Rough figures, taken from calculations and perturbed at random

approximate r2SCAN gives substitutional Cu on the Nb sublattice diffusing with a Nb vacancy in Nb [Im-3m] (bcc) a migration barrier (in all three dimensions) of 1.06 eV. approximate r2SCAN gives mobile interstitial Hf with charge +4 in InP [F-43m] (zinc-blende) a long-range migration barrier (in all three dimensions) of 2.29 eV. approximate r2SCAN gives K_int, q = +1 in BN [F-43m] (zinc-blende) a migration barrier (in all three dimensions) of 1.56 eV. approximate r2SCAN predicts that In interstitial, q = +3 in HfO2 [P21/c] (monoclinic) has an activation energy for migration (within the (-1 0 2) plane) of 2.09 eV. approximate r2SCAN predicts that the interstitial P atom in the +5 charge state in anatase TiO2 has a migration barrier (in all three dimensions) of 2.45 eV. approximate r2SCAN predicts that He on interstitial sites [0] in GeO2 [P42/mnm] (rutile) has a hopping barrier for long-range diffusion (along [0 0 1]) of 0.04 eV. approximate r2SCAN predicts that migration of interstitial B in MgO [Fm-3m] (rock-salt, charge -1, unpaired electrons: 2) has a migration energy (in all three dimensions) of 3 eV. approximate r2SCAN predicts that interstitial H with charge -1 in 3C-SiC (remark: The final single points moved r2SCAN's barrier by -0.21 eV, so it depends on the k-points, or on which electronic state a run finds; At the lowest form or the saddle a carrier is only weakly bound, and spreads over much of the supercell) has a migration enthalpy (in all three dimensions) of 1.68 eV. approximate r2SCAN predicts that Na migration by the interstitial mechanism in SnO2 [P42/mnm] (rutile, charge +1) has a rate-limiting migration barrier (along [0 0 1]) of 0.36 eV. approximate HSE06 predicts that Mo atom at an interstitial site [0] in zinc-blende ZnS (remark: At the highest saddle the closed shell isn't the lowest electronic state; If the spin changes on the way, to 4 unpaired electrons, the barrier in r2SCAN could be as low as 0.73 eV; If the spin changes on the way, to 4 unpaired electrons, the barrier in HSE06 could be as low as 0.77 eV; If the spin changes on the way, to 2 unpaired electrons, the barrier in r2SCAN in the smaller cell could be as low as 1.20 eV) has a long-range migration barrier (in all three dimensions) of 2.08 eV. approximate HSE06 predicts that vacancy-mediated Nb diffusion in ZrO2 [P21/c] (monoclinic, on Zr's site, paired with a vacancy of Zr, charge -3) has an energy barrier for diffusion (excluding formation) (along [0 0 1]) of 3.2 eV. approximate r2SCAN gives interstitially diffusing Be, q = +2 in wurtzite GaN an energy barrier for diffusion (excluding formation) (within the (0 0 1) plane) of 0.85 eV.